## Te-Si-Se glass (28 at.% Si and 10 at.% Se, balance Te)
an ML model of a learned potential results
density: 4.27 g/cm³